According to ML-r²SCAN, Cu3Zr10Mg3Sb2 (P6_3/mcm, hexagonal) has an average linear thermal expansivity at room temperature of 10.0 10⁻⁶/K.
According to ML-r²SCAN, quasi-harmonic to first order, Pt5YGe3 (Pnma, orthorhombic) has a r²SCAN orientation-averaged coefficient of linear thermal expansion at room temperature of 10.7 10⁻⁶/K.
According to ML-r²SCAN, Ni12Sr3Ba (Pm-3m, cubic) has an average linear thermal expansivity at room temperature of 14.8 10⁻⁶/K.
At the ML-r²SCAN, quasi-harmonic to first order level, Th6Fe5P12Pd35 (Cm, monoclinic) shows a r²SCAN orientation-averaged coefficient of linear thermal expansion at room temperature of 12.0 10⁻⁶/K.
At the ML-r²SCAN, quasi-harmonic to first order level, Rb2ZrHf (I-4, tetragonal) shows a r²SCAN orientation-averaged coefficient of linear thermal expansion at room temperature of 23.0 10⁻⁶/K.
At the ML-r²SCAN, quasi-harmonic to first order level, strontium manganese trioxide (R-3m, rhombohedral) shows a r²SCAN orientation-averaged coefficient of linear thermal expansion at room temperature of 10.7 10⁻⁶/K.
According to ML-r²SCAN, RhRu2Ca3O9 (Cm, monoclinic) has an average linear thermal expansivity at room temperature of 6.8 10⁻⁶/K.
According to ML-r²SCAN, quasi-harmonic to first order, Hg4AgGa2KSe8 (I-42m, tetragonal) has a r²SCAN orientation-averaged coefficient of linear thermal expansion at room temperature of 8.8 10⁻⁶/K.
At the ML-r²SCAN, quasi-harmonic to first order level, RuNbSb (F-43m, cubic) shows a r²SCAN orientation-averaged coefficient of linear thermal expansion at room temperature of 6.0 10⁻⁶/K.
At the ML-r²SCAN, quasi-harmonic to first order level, Sc4Ni3Ga (R-3m) shows a r²SCAN orientation-averaged coefficient of linear thermal expansion at room temperature of 13.6 10⁻⁶/K.
According to ML-r²SCAN, quasi-harmonic to first order, IrFe3H (Pm-3m, cubic) has a r²SCAN orientation-averaged coefficient of linear thermal expansion at room temperature of 10.3 10⁻⁶/K.
According to ML-r²SCAN, quasi-harmonic to first order, Ag3Zn5Sr2 (I4/m, tetragonal) has a r²SCAN orientation-averaged coefficient of linear thermal expansion at room temperature of 19.9 10⁻⁶/K.
According to ML-r²SCAN, scandium digermanide (Cmcm, orthorhombic) has an average linear thermal expansivity at room temperature of 13.8 10⁻⁶/K.
At the ML-r²SCAN, quasi-harmonic to first order level, Zr2Ru5SiGe2 (P4/mbm) shows a r²SCAN orientation-averaged coefficient of linear thermal expansion at room temperature of 7.4 10⁻⁶/K.
According to ML-r²SCAN, quasi-harmonic to first order, tungsten monocarbide (Fm-3m, cubic) has a r²SCAN orientation-averaged coefficient of linear thermal expansion at room temperature of 7.1 10⁻⁶/K.
At the ML-r²SCAN level, Ba11Te3Pb3S4O19 (P2_1, monoclinic) shows an average linear thermal expansivity at room temperature of 13.4 10⁻⁶/K.
According to ML-r²SCAN, Al2Ta2GeB3 (P31m, trigonal) has an average linear thermal expansivity at room temperature of 8.1 10⁻⁶/K.
At the ML-r²SCAN level, LaKSi (P-1, triclinic) shows an average linear thermal expansivity at room temperature of 18.7 10⁻⁶/K.
At the ML-r²SCAN, quasi-harmonic to first order level, ScYAs (P4/nmm, tetragonal) shows a r²SCAN orientation-averaged coefficient of linear thermal expansion at room temperature of 10.7 10⁻⁶/K.
At the ML-r²SCAN level, NiMo7Si16 (Fm-3m, cubic) shows an average linear thermal expansivity at room temperature of 7.7 10⁻⁶/K.
According to ML-r²SCAN, quasi-harmonic to first order, LuYV2O8 (I-4m2) has a r²SCAN orientation-averaged coefficient of linear thermal expansion at room temperature of 3.7 10⁻⁶/K.
According to ML-r²SCAN, quasi-harmonic to first order, plutonium diselenide (Fd-3m, cubic) has a r²SCAN orientation-averaged coefficient of linear thermal expansion at room temperature of 11.4 10⁻⁶/K.
At the ML-r²SCAN level, Mg3B2 (P4/mbm, tetragonal) shows an average linear thermal expansivity at room temperature of 14.6 10⁻⁶/K.
According to ML-r²SCAN+rVV10, quasi-harmonic to first order, Zn3Cd2Se5 (I-4m2, tetragonal) has a r²SCAN orientation-averaged coefficient of linear thermal expansion at room temperature of 5.8 10⁻⁶/K.